Machine-learning estimates, not calculations

estimated r²SCAN+rVV10 run on FeNi(101) (P4/mmm) deposited on bismuth(0001) (R-3m) finished: W_sep = 1.29 J/m^2
estimated r²SCAN+rVV10 run on Ti2GaN(0001) (P63/mmc) deposited on Nb3Te(110) (Pm-3n) finished: W_sep = 4.16 J/m^2
estimated r²SCAN+rVV10 run on YNi2(110) (Fd-3m) deposited on Cu3Au(110) (Pm-3m) finished: W_sep = 3.76 J/m^2
estimated r²SCAN+rVV10 run on tungsten(110) (Pm-3n) deposited on PtAl(100) (P213) finished: W_sep = 4.02 J/m^2
estimated r²SCAN+rVV10 run on strontium molybdate (001) (I41/a) deposited on barium molybdate (112) (I41/a) finished: W_sep = 0.89 J/m^2
estimated r²SCAN+rVV10 run on Fm-3m LuS(100) on Fd-3m YPt2(110) finished: W_sep = 2.64 J/m^2
estimated r²SCAN+rVV10 run on dimolybdenum nitride (101) (I41/amd) deposited on cadmium fluoride (111) (Fm-3m) (remark: this method failed a lab check: work of separation) finished: W_sep = 1.77 J/m^2
estimated r²SCAN+rVV10 run on YCo5(0001) (P6/mmm) deposited on rhodium(100) (Fm-3m) finished: W_sep = 4.47 J/m^2
estimated r²SCAN+rVV10 run on lead(100) (Fm-3m) deposited on NdPt2(110) (Fd-3m) finished: W_sep = 1.98 J/m^2
estimated r²SCAN+rVV10 run on LiC(011) (Immm) deposited on calcium orthostannate (010) (Pbam) finished: W_sep = 1.47 J/m^2
estimated r²SCAN+rVV10 run on cobalt monosilicide (110) (FeSi type) with an aluminum(001) overlayer (remark: this method has passed no lab check, and failed one on pairs that react) finished: W_sep = 2.43 J/m^2
estimated r²SCAN+rVV10 run on cobalt aluminate (110) (Fd-3m) deposited on rubidium sulfide (110) (Fm-3m) finished: W_sep = 1.14 J/m^2
estimated r²SCAN+rVV10 run on chrome carbide (001) (Pnma) deposited on tantalum hemicarbide (0001) (P-3m1) finished: W_sep = 5.44 J/m^2
estimated r²SCAN+rVV10 run on sodium(111) (Im-3m) deposited on chromium monoboride (010) (Cmcm) finished: W_sep = 1.42 J/m^2
estimated r²SCAN+rVV10 run on ScPd3(110) (Pm-3m) deposited on tungsten(100) (Im-3m) finished: W_sep = 4.62 J/m^2
estimated r²SCAN+rVV10 run on Fm-3m Mg2Ge(110) on P-4m2 InGaP2(100) [zincblende (110)] finished: W_sep = 1.04 J/m^2